According to ML-r2SCAN meta-GGA, the (011) surface of Y2Se3 [Fddd] (from the bulk band edges) has an ionisation energy of 5.66 eV.
At the ML-HSE06, on the structure from r²SCAN+rVV10 level, H₃PO₂ [C2] shows a high-frequency dielectric constant (HSE06) of 2.42.
At the ML-r2SCAN meta-GGA level, Au₂Rh₂PdCoNb₂ [I-4m2] shows a ħω_p of 3.03 eV.
At the ML-HSE06 hybrid DFT level, S on Zr's site in HfZrS6 [Pm] (remark: further charges may be stable) shows a trap level Et − Ev (+/0) of 0.37 eV.
At the ML-RPBE level, the (010) facet of CdPd₁₆Si₁₅ [Cm] shows a DFT (RPBE) adsorption energy for O* of -0.81 eV.
According to ML-r2SCAN meta-GGA, PbPd₁₆Si₁₅ [Cm] has a G-modulus of 57 GPa.
At the ML-r²SCAN+rVV10 level, Mn₄ScLa₃S₁₀ [P-1] shows a hole eff. mass of 2.07 m0.
According to ML-r2SCAN meta-GGA, a dilute Au solute in Ni [Im-3m] has a ΔH_sol (elemental solute reference) of 0.92 eV.
At the ML-r²SCAN+rVV10 level, Pnnm PtGe2(110) on I4/mmm NbPd3(112), fit 3 (remark: this method failed a lab check) shows an interfacial work of separation of 2.70 J m⁻².
According to ML-r2SCAN meta-GGA, niobyl phosphate [P-31m] has a hole eff. mass of 2.83 m0.
At the ML-r²SCAN+rVV10 level, the NiSi₂(110)/ML antimonene contact shows an unrelaxed work of adhesion of 0.64 J m⁻².
According to ML-r2SCAN meta-GGA, a dilute Sn solute in Mn [I-43m] has a ΔH_sol (elemental solute reference) of -0.26 eV.
At the ML-r2SCAN meta-GGA level, the YH₂/GaN(0001) interface shows an interface energy per unit area of 0.80 J m⁻².
According to ML-HSE06 hybrid DFT, praseodymium gallate [P-3] has an ε_inf of 4.10.
According to ML-r2SCAN meta-GGA, Sn₂CdO₅ [Cmcm] has an ε_inf of 3.96.
At the ML-HSE06 + spin-orbit coupling level, CdS/In0.4375Ga0.5625Sb on InP(001) (remark: this method failed a lab check) shows a CBM of In₀.₄₃₇₅Ga₀.₅₆₂₅Sb relative to CdS of 0.52 eV.
At the ML-r²SCAN+rVV10 level, CaO(100)/SrS(100) (remark: this method failed a lab check) shows an interfacial work of separation of 0.48 J m⁻².
According to ML-r²SCAN+rVV10 with HSE06 band edges, the VS₂/ML WSe₂ contact (remark: this method failed a lab check) has an electron injection barrier of 1.75 eV.
At the ML-r²SCAN+rVV10 level, In₂Sc₄O [I4/mmm] shows a G-modulus of 46.8 GPa.
At the ML-r²SCAN+rVV10 level, Sn₅Ra₅K₆Cs₄Te₁₂Se₈ [P2/m] shows a formation energy per atom of -1.26 eV atom⁻¹.
According to ML-r²SCAN with hybrid band edges, the GaSb/HfₓZr₁₋ₓO₂ (x = 0.6) interface (remark: a learned potential made the glass; this method failed a lab check) has a conduction band discontinuity (Hf₀.₆Zr₀.₄O₂ minus GaSb) of 2.05 eV.
At the ML-r2SCAN meta-GGA level, Mo₃Sr on SiO₂ (remark: a learned potential made the glass; this method failed a lab check) shows a WF_eff of 2.99 eV.
At the ML-r²SCAN+rVV10 level, the (10-14) facet of Ga₃Te [R-3m] shows a work function of 4.31 eV.
According to ML-HSE06 on a learned potential's paths, N migration by the vacancy mechanism in Mg3BN3 [P63/m] (charge: -3, path: the easiest) has an Em of 2.16 eV.
At the ML-r2SCAN meta-GGA level, SrZn₄F₁₀ [I4/m] shows an ε_inf of 2.38.
According to ML-r2SCAN meta-GGA, the (112) facet of Ag₃Rh₃Sc₂ [Pmmm] has an E_surf of 1.54 J m⁻².
At the ML-r2SCAN meta-GGA level, Y3Sn2Rh2 [C2/m] shows a formation energy per atom of -0.90 eV atom⁻¹.
At the ML-r2SCAN meta-GGA level, Nb₃Ni on ZrO₂ (remark: a learned potential made the glass; this method failed a lab check) shows a WF_eff of 3.95 eV.
According to ML-r²SCAN+rVV10, the (010) facet of Ta₂InLuO₈ [P-1] has an E_surf of 1.22 J m⁻².
At the ML-r²SCAN+rVV10 with HSE06 band edges level, the AuAl₂(111)/ML ZrS₂ contact (remark: this method failed a lab check) shows an electron injection barrier of 0.36 eV.
At the ML-r2SCAN meta-GGA level, Nb₃Zn₄Y₂Ge [P3₂21] shows a bulk modulus B0 of 111 GPa.
At the ML-r2SCAN meta-GGA level, Mn₃CuGe₂Se₈ [P3m1] shows an estimated band-gap energy of 0.00 eV.